Surrogate-model predictions

HfSiO4 [I41/amd], interstitially diffusing C [0], zircon-type | ML-r2SCAN | migration barrier: 1.86 eV
silicon, one Ag atom in place of a host Si atom in the first coordination shell of an interstitial Mn atom | ML-estimated HSE06 (remark: shallow levels aren't counted) | transition level above valence band (+1/0): 0.33 eV
SiC, Hf_C–V_C pair with charge +1, 4H | estimated HSE06 | long-range migration barrier: 5 eV
zircon-type ZrSiO4, complex of substitutional La on the Zr sublattice and an extra, interstitial C atom | ML-HSE06 | binding energy (positive if they attract) (La_Zr(-1) + C_i(+2) → La_Zr–C_i(+1)): 1.18 eV
rutile TiO2, scandium substituting for titanium beside gallium on the titanium site | ML-predicted HSE06 | binding energy of the neutral pair: 0.51 eV
bixbyite Sc2O3, H interstitial beside a Zr atom occupying a Sc site | ML-HSE06 | complex binding energy for total charge +2: -0.23 eV
cubic Y2O3 [Ia-3], F at a site normally held by O with Nb occupying one Y site as its nearest neighbour | ML-predicted HSE06 | binding energy of the complex formed via F_O(-1) + Nb_Y(0) → F_O–Nb_Y(-1): 0.41 eV
cuprite Cu2O, B on Cu's site next to interstitial N | ML-predicted HSE06 | binding energy evaluated at the valence band's top: 0.78 eV